{"formula": "Cr(110) coating on PbO(001)", "xc": "ML-r²SCAN+rVV10 with HSE06 band edges", "electron injection barrier [eV]": 0.54}
{"formula": "Cd(0001) coating on WO3(001)", "xc": "ML-r²SCAN+rVV10 with HSE06 band edges", "electron injection barrier [eV]": 0.30}
{"formula": "Bi(0001) coating on BeAl2O4(100)", "xc": "ML-r²SCAN+rVV10 with HSE06 band edges", "electron injection barrier [eV]": 5.26}
{"formula": "Rh(001) on Ta2O5(111) (B-type pentoxide structure)", "xc": "ML-r²SCAN+rVV10 with HSE06 band edges", "electron injection barrier [eV]": 1.47}
{"formula": "Sn(100) coating on Y2SiO5(−111)", "xc": "ML-r²SCAN+rVV10 with HSE06 band edges", "electron injection barrier [eV]": 2.92}
{"formula": "Cu(001) coating on LiGaO2(010)", "xc": "ML-r²SCAN+rVV10 with HSE06 band edges", "electron injection barrier [eV]": 1.68}
{"formula": "Zn(0001) coating on BiOCl(001)", "xc": "ML-r²SCAN+rVV10 with HSE06 band edges", "electron injection barrier [eV]": -0.02}
{"formula": "Bi(0001) on ZnO(10−10) (wurtzite structure)", "xc": "ML-r²SCAN+rVV10 with HSE06 band edges", "electron injection barrier [eV]": 0.30}
{"formula": "Al3Sc(111) coating on Ca-terminated CaSnO3(010)", "xc": "ML-r²SCAN+rVV10 with HSE06 band edges", "electron injection barrier [eV]": 0.03}
{"formula": "Re(0001) on Zr-ended CaZrO3(010) (orthorhombic perovskite structure)", "xc": "ML-r²SCAN+rVV10 with HSE06 band edges", "electron injection barrier [eV]": 2.17}
{"formula": "Ga(010) coating on Sr2TiO4(001)", "xc": "ML-r²SCAN+rVV10 with HSE06 band edges", "electron injection barrier [eV]": 0.33}
{"formula": "Rh(001) coating on LaOBr(001)", "xc": "ML-r²SCAN+rVV10 with HSE06 band edges", "electron injection barrier [eV]": 1.69}
{"formula": "Zn(0001) on Li3PO4(110) (lithiophosphate structure)", "xc": "ML-r²SCAN+rVV10 with HSE06 band edges", "electron injection barrier [eV]": 4.59}
{"formula": "Bi(0001) coating on NaTaO3(010)", "xc": "ML-r²SCAN+rVV10 with HSE06 band edges", "electron injection barrier [eV]": 1.12}
{"formula": "Mg(0001) coating on KCl(001)", "xc": "ML-r²SCAN+rVV10 with HSE06 band edges", "electron injection barrier [eV]": 2.51}
{"formula": "CuPd(110) coating on ZnF2(110)", "xc": "ML-r²SCAN+rVV10 with HSE06 band edges", "electron injection barrier [eV]": 1.66}